Machine-learning estimates, not calculations

At the estimated r²SCAN level, diffusion of interstitial I in wurtzite ZnO (+3 charge state) shows a migration barrier of 1.04 eV.
At the surrogate r²SCAN level, I migration by the interstitial mechanism in ZrO2 (space group P21/c) (monoclinic, charge -1) shows a migration barrier of 1.79 eV.
According to estimated r²SCAN, diffusion of interstitial In in rhombohedral LaAlO3 (+3 charge state) has a migration barrier of 1.18 eV.
According to ML-HSE, F migration by the vacancy mechanism in SrTiO3 (space group I4/mcm) (tetragonal, on O's site, paired with a vacancy of O, charge +1) has a migration barrier of 2.23 eV.
According to ML-r²SCAN, Fe migration by the interstitial mechanism in MgO (space group Fm-3m) (rock-salt, charge +1) has a migration barrier of 0.26 eV.
At the surrogate r²SCAN level, diffusion of interstitial K in zinc-blende BN (+1 charge state) shows a migration barrier of 1.78 eV.
According to surrogate HSE, vacancy-mediated In diffusion on the Si sublattice in 3C-SiC (neutral) has a migration barrier of 6.41 eV.
According to surrogate r²SCAN, N migration by the interstitial mechanism in HfO2 (space group P21/c) (monoclinic, charge +3) has a migration barrier of 1.91 eV.
At the ML-predicted r²SCAN level, Be migration by the vacancy mechanism in NiSi (space group Pnma) (orthorhombic, on Si's site, paired with a vacancy of Si) shows a migration barrier of 1.17 eV.
According to estimated r²SCAN, Ba migration by the vacancy mechanism in La2O3 (space group P-3m1) (hexagonal, on La's site, paired with a vacancy of La, charge -4) has a migration barrier of 1.96 eV.
According to estimated HSE, diffusion of interstitial Fe in cuprite Cu2O (neutral) has a migration barrier of 0.53 eV.
According to ML-predicted r²SCAN, diffusion of interstitial Ru in diamond-cubic Ge (neutral) has a migration barrier of 0.74 eV.
According to ML-predicted r²SCAN, diffusion of interstitial P in zinc-blende AlAs (neutral) has a migration barrier of 0.97 eV.
At the ML-estimated r²SCAN level, diffusion of interstitial Al in zinc-blende ZnTe (+1 charge state) shows a migration barrier of 1.01 eV.
According to ML-r²SCAN, P migration by the interstitial mechanism in Al2O3 (space group C2/m) (θ-phase, charge +3) has a migration barrier of 1.91 eV.
According to ML-predicted r²SCAN, vacancy-mediated As diffusion on the W sublattice in bcc W has a migration barrier of 2.09 eV.